At the ML-r2SCAN level, amorphous As70Al18Y12 oxynitride with 30% N (remark: a learned potential made the glass) shows a ΔE_form of -1.8 eV atom⁻¹.

According to ML-r2SCAN, amorphous Si48Al39La13 oxide (remark: a learned potential made the glass) has a ΔE_form of -3.1 eV atom⁻¹.

At the ML-r2SCAN level, amorphous germanium aluminum oxide (Al/(Ge+Al) = 0.25) (remark: a learned potential made the glass) shows a ΔE_form of -2.3 eV atom⁻¹.

At the ML-r2SCAN level, amorphous SiYON (28.6 at.% Si, 7.1 at.% Y, 57.2 at.% O and 7.1 at.% N) (remark: a learned potential made the glass) shows a ΔE_form of -2.8 eV atom⁻¹.

At the ML-r2SCAN level, amorphous aluminum tantalum silicon yttrium oxide (Ta/(Al+Ta+Si+Y) = 0.34, Si/(Al+Ta+Si+Y) = 0.21, Y/(Al+Ta+Si+Y) = 0.11) (remark: a learned potential made the glass) shows a ΔE_form of -3.1 eV atom⁻¹.

At the ML-r2SCAN level, amorphous strontium silicon yttrium oxide (Si/(Sr+Si+Y) = 0.34, Y/(Sr+Si+Y) = 0.17) (remark: a learned potential made the glass) shows a ΔE_form of -3.3 eV atom⁻¹.

According to ML-r2SCAN+D3, amorphous Ge18Sb21Se61 (remark: a learned potential made the glass) has a ΔE_form of -0.2 eV atom⁻¹.

At the ML-r2SCAN level, amorphous tantalum lanthanum oxide (La/(Ta+La) = 0.25) (remark: a learned potential made the glass) shows a ΔE_form of -3.1 eV atom⁻¹.

At the ML-r2SCAN+D3 level, amorphous Ge–Si–S (42 at.% Ge, 24 at.% Si and 34 at.% S) (remark: a learned potential made the glass) shows a ΔE_form of -0.2 eV atom⁻¹.

At the ML-r2SCAN level, amorphous Si52La48 oxide (remark: a learned potential made the glass) shows a ΔE_form of -3.3 eV atom⁻¹.

At the ML-r2SCAN level, amorphous Sb47La36Al17 oxide (remark: a learned potential made the glass) shows a ΔE_form of -2.7 eV atom⁻¹.

At the ML-r2SCAN level, amorphous silicon scandium magnesium oxide (Sc/(Si+Sc+Mg) = 0.07, Mg/(Si+Sc+Mg) = 0.07) (remark: a learned potential made the glass) shows a ΔE_form of -3.0 eV atom⁻¹.

According to ML-r2SCAN, amorphous GaMgLaON (26.3 at.% Ga, 12.5 at.% Mg, 7.4 at.% La, 35.5 at.% O and 18.3 at.% N) (remark: a learned potential made the glass) has a ΔE_form of -2.0 eV atom⁻¹.

At the ML-r2SCAN level, amorphous SiTiTaON (32.4 at.% Si, 3 at.% Ti, 1.9 at.% Ta, 37.7 at.% O and 25.1 at.% N) (remark: a learned potential made the glass) shows a ΔE_form of -2.1 eV atom⁻¹.

According to ML-r2SCAN, amorphous YSiAlON (23.2 at.% Y, 15.5 at.% Si, 2 at.% Al, 40.3 at.% O and 19 at.% N) (remark: a learned potential made the glass) has a ΔE_form of -2.8 eV atom⁻¹.

At the ML-r2SCAN level, amorphous Al69As24Ta7 oxynitride with 35% N (remark: a learned potential made the glass) shows a ΔE_form of -2.2 eV atom⁻¹.

According to ML-r2SCAN, amorphous SiTaON (21.7 at.% Si, 12.2 at.% Ta, 50.9 at.% O and 15.2 at.% N) (remark: a learned potential made the glass) has a ΔE_form of -2.4 eV atom⁻¹.

According to ML-r2SCAN, amorphous silicon strontium oxide (Sr/(Si+Sr) = 0.44) (remark: a learned potential made the glass) has a ΔE_form of -3.1 eV atom⁻¹.

According to ML-r2SCAN, amorphous SrSiLaON (30.4 at.% Sr, 14.5 at.% Si, 1.9 at.% La, 35.1 at.% O and 18.1 at.% N) (remark: a learned potential made the glass) has a ΔE_form of -2.4 eV atom⁻¹.

According to ML-r2SCAN+D3, amorphous As–Se (9 at.% As and 91 at.% Se) (remark: a learned potential made the glass) has a ΔE_form of 0.1 eV atom⁻¹.

At the ML-r2SCAN level, amorphous Mg39Ti30Si20Ta11 oxide (remark: a learned potential made the glass) shows a ΔE_form of -3.0 eV atom⁻¹.

At the ML-r2SCAN level, amorphous silicon magnesium tantalum oxide (Mg/(Si+Mg+Ta) = 0.2, Ta/(Si+Mg+Ta) = 0.05) (remark: a learned potential made the glass) shows a ΔE_form of -2.9 eV atom⁻¹.

According to ML-r2SCAN+D3, amorphous Ge–Sb–Te (30 at.% Ge, 3 at.% Sb and 67 at.% Te) (remark: a learned potential made the glass) has a ΔE_form of 0.1 eV atom⁻¹.

At the ML-r2SCAN+D3 level, amorphous As–Te–S (17 at.% As, 57 at.% Te and 26 at.% S) (remark: a learned potential made the glass) shows a ΔE_form of 0.1 eV atom⁻¹.

According to ML-r2SCAN+D3, amorphous As13Si5S74Ge8 (remark: a learned potential made the glass) has a ΔE_form of -0.1 eV atom⁻¹.

At the ML-r2SCAN level, amorphous Si57Ta22Co21 oxide (remark: a learned potential made the glass) shows a ΔE_form of -2.8 eV atom⁻¹.

At the ML-r2SCAN+D3 level, amorphous Ge38Si12Sb13Se28Te9 (remark: a learned potential made the glass) shows a ΔE_form of 0.0 eV atom⁻¹.

According to ML-r2SCAN, amorphous aluminum silicon lanthanum oxide (Si/(Al+Si+La) = 0.35, La/(Al+Si+La) = 0.23) (remark: a learned potential made the glass) has a ΔE_form of -3.2 eV atom⁻¹.

At the ML-r2SCAN+D3 level, amorphous Ga23As22Te31Se24 (remark: a learned potential made the glass) shows a ΔE_form of -0.2 eV atom⁻¹.

According to ML-r2SCAN, amorphous Ge76Mo24 oxide (remark: a learned potential made the glass) has a ΔE_form of -2.2 eV atom⁻¹.

At the ML-r2SCAN+D3 level, amorphous Sb20Ge15Si15Te50 (remark: a learned potential made the glass) shows a ΔE_form of 0.1 eV atom⁻¹.

At the ML-r2SCAN level, amorphous Si47Al34Ta19 oxynitride with 15% N (remark: a learned potential made the glass) shows a ΔE_form of -2.6 eV atom⁻¹.